Ca2Pb2CuFeO6 [I-4]
functional: ML-r2SCAN meta-GGA
shear modulus: 25.3 GPa

tetragonal zinc germanium nitride (ZnGeN2) [No. 122], Zn antisite on the Ge site (ZnGe)
functional: ML-r2SCAN with HSE06 band edges
remark: further charges may be stable
transition level above valence band (0/-1): 0.94 eV

tetragonal W3Cr2S6O6 [No. 75]
functional: ML-r2SCAN+U
estimated band gap: 0.89 eV

BiMnS2Br [Pnma], at 300 K
functional: ML-r2SCAN meta-GGA
isotopically pure lattice thermal conductivity: 1.21 W/(m K)

Ga2AsSb(001)/Pd2B interface
functional: ML-r2SCAN meta-GGA
interface energy: 0.28 J/m²

trigonal Pt2In2Ge (platinum indium germanide) [No. 164]
functional: ML-r2SCAN meta-GGA
plasma frequency: 5.23 eV

LiCa2YHf3ZrO12 [P41]
functional: ML-r2SCAN meta-GGA
electronic permittivity: 4.02

cubic tantalum carbide (TaC) [No. 225], (110) facet
functional: ML-r2SCAN meta-GGA
work function: 3.69 eV